A fitted model's guesses (not simulated directly):

[ML-HSE06] amorphous Al67As33 oxynitride with 29% N (remark: a learned potential made the glass): predicted E_g (with band tails) = 3.77 eV
[ML-HSE06] non-crystalline Si0.59La0.32Y0.09O1.79 (remark: a learned potential made the glass): predicted E_g (with band tails) = 5.80 eV
[ML-HSE06] non-crystalline silicon lanthanum scandium oxynitride (Si0.62La0.31Sc0.07O0.982N0.552) (remark: a learned potential made the glass): predicted E_g (with band tails) = 4.28 eV
[ML-HSE06] non-crystalline S0.69As0.22Si0.09 (remark: a learned potential made the glass): predicted E_g excluding tail states = 3.02 eV
[ML-HSE06] non-crystalline S0.72As0.25Ga0.03 (remark: a learned potential made the glass): predicted E_g excluding tail states = 2.66 eV
[ML-HSE06] amorphous Se75Y25 oxynitride with 24% N (remark: a learned potential made the glass): predicted E_g (with band tails) = 3.53 eV
[ML-HSE06] non-crystalline S0.61Ge0.24Si0.15 (remark: a learned potential made the glass): predicted E_g excluding tail states = 2.95 eV
[ML-HSE06] amorphous Si64Mg36 oxynitride with 28% N (remark: a learned potential made the glass): predicted E_g (with band tails) = 4.37 eV
[ML-HSE06] non-crystalline Al0.41Sr0.39Si0.2O1.41 (remark: a learned potential made the glass): predicted E_g (with band tails) = 5.04 eV
[ML-r2SCAN+D3] non-crystalline Te0.47Ge0.33Si0.11Se0.09 (remark: a learned potential made the glass): predicted E_g excluding tail states = 1.11 eV
[ML-r2SCAN+D3] amorphous Ga29Si57S14 (remark: a learned potential made the glass): predicted E_g excluding tail states = 1.73 eV
[ML-r2SCAN+D3] non-crystalline S0.73Sb0.21Ge0.06 (remark: a learned potential made the glass): predicted E_g excluding tail states = 1.67 eV